# Properties predicted by machine learning for known or invented materials

crystal & symmetry & case & theory & isotopically pure lattice thermal conductivity [W m-1 K-1] \\
\hline
Al4BaGe4Na2O16 & Iba2 & 300 K & ML-DFT-r2SCAN & 2.38 \\